At the ML-r2SCAN level, amorphous SiO2/HfO2 with an oxide layer of 75% Po and 25% Y (remark: a learned potential made the glass; this method failed a lab check; the HfO2 is largely crystalline) shows a threshold voltage shift of -0.78 V.
According to ML-r2SCAN+rVV10, ThP(100) [Fm-3m] with a TiRu(111) [Pm-3m] overlayer (remark: this method failed a lab check) has a work of separation per unit area of 3.4 J/m2.